# Properties predicted by machine learning for possibly hypothetical materials

Compound; Space group; Theory; Static εr
Be₁₂C₉Ca₁₂N₄; P2₁, #4; ML-r²SCAN; 18
RbNaSnTe₅ (rubidium sodium tin telluride); I4/mcm, #140; ML-r2SCAN and r2SCAN+rVV10; 19
BaCr₂Se₄ (barium chromium selenide); Pmmn, #59; ML-r2SCAN and HSE06; 12
IO₆PbY; P-31c, #163; ML-r²SCAN; 22
Cs₆AlSb₃ (cesium aluminum antimonide); P6₃/mmc, #194; ML-r2SCAN+rVV10; 11
La4MgMo2O12; R-3; ML-r2SCAN+U and PBEsol+U; 33
Ba2In2Te3; R-3m; ML-r2SCAN and r2SCAN+rVV10; 20
NaCeO₂ (sodium cerium oxide); R-3m, #166; ML-r²SCAN; 16
InSb2O4Cl; P4/mmm; ML-PBEsol+U; 30
ThNiO₃ (thorium nickel oxide); R-3c, #167; ML-r2SCAN+U, with HSE06's ε∞; 29
La2SnO5; Pnma; ML-r²SCAN; 19
SrLaAlO₄ (lanthanum strontium aluminate); I4mm, #107; ML-r²SCAN; 20